| Crystal | Space group | Theory | Phonon band centre [cm^-1] |
|---|---|---|---|
| orthorhombic Sc₅Cu₃Te₇Se₂ | Pmmn | ML-r²SCAN+rVV10 | 136 |
| Y3FeO6 | Cmc21 | ML-r²SCAN+U | 333 |
| orthorhombic KGdMnSe₃ | Cmcm | ML-r²SCAN+rVV10 | 130 |
| hexagonal TiMoAs | P6̄2m | ML-r2SCAN | 209 |